Estimated by a model fitted to DFT

Formula	Functional	Remark	W_sep [J m⁻²]
Fd-3m ZrMo2(110) on Fm-3m LiI(110)	surrogate r²SCAN+rVV10	this method failed a lab check: work of separation	0.95
Pbcn Mo2C(101) on P4/mcc TaTe4(110)	surrogate r²SCAN+rVV10	-	2.1